Properties predicted by machine learning (not calculations)

With ML-DFT-HSE06, we obtain for the (100) surface of Ni(OH)F in P212121 (from the bulk band edges) a valence band maximum below the vacuum level of 6.96 eV.
Calculations on the (11-22) surface of MgSiTeO6 in P312 (from the bulk band edges) with ML-DFT-r2SCAN yield a valence band maximum below the vacuum level of 8.41 eV.
With ML-DFT-r2SCAN, we obtain for a TlP3O9(010) slab in C2221 (from the bulk band edges) a valence band maximum below the vacuum level of 9.95 eV.
Calculations on the (11-23) surface of RhNb3(PO4)6 in R3 (from the bulk band edges) with ML-DFT-r2SCAN yield a valence band maximum below the vacuum level of 7.68 eV.
With ML-DFT-HSE06, we obtain for a C14H20TiCuN4O12(10-2) slab in P-1 (from the bulk band edges) a valence band maximum below the vacuum level of 6.75 eV.
Calculations on the (10-1) surface of LaCuOTe in P21/m (from the bulk band edges) with ML-DFT-HSE06 yield a valence band maximum below the vacuum level of 4.34 eV.
With ML-DFT-r2SCAN, we obtain for a TiHfBa2O6(110) slab in I4/m (from the bulk band edges) a valence band maximum below the vacuum level of 4.91 eV.
With ML-DFT-HSE06, we obtain for a CuRb4CsSb2(01-12) slab in R-3m (from the bulk band edges) a valence band maximum below the vacuum level of 2.04 eV.
Calculations on the (210) surface of Al2Zn16SnHg3O24 in Pnma (from the bulk band edges) with ML-r²SCAN+U yield a valence band maximum below the vacuum level of 6.09 eV.
Calculations on a C4H14F2Sb2O10P2W2(001) slab in P-1 (from the bulk band edges) with ML-r²SCAN+rVV10 yield a valence band maximum below the vacuum level of 5.76 eV.
With ML-r²SCAN+rVV10, we obtain for an AlMgLiP2(210) slab in I-4 (from the bulk band edges) a valence band maximum below the vacuum level of 5.22 eV.
Calculations on a thiospinel Sc2MnS4(111) slab (from the bulk band edges) with ML-DFT-r2SCAN yield a valence band maximum below the vacuum level of 5.25 eV.
With ML-r²SCAN+rVV10, we obtain for a NpSc2K3S6(311) slab in C2/m (from the bulk band edges) a valence band maximum below the vacuum level of 3.39 eV.
With ML-DFT-HSE06, we obtain for a RbAsSe6(110) slab in Pca21 (from the bulk band edges) a valence band maximum below the vacuum level of 5.62 eV.
Calculations on a RuFeSrC6(11-22) slab in P312 (from the bulk band edges) with ML-r²SCAN+U yield a valence band maximum below the vacuum level of 4.07 eV.
With ML-r²SCAN+U, we obtain for the (51-2) surface of CaV(PO4)2 in C2/m (from the bulk band edges) a valence band maximum below the vacuum level of 7.34 eV.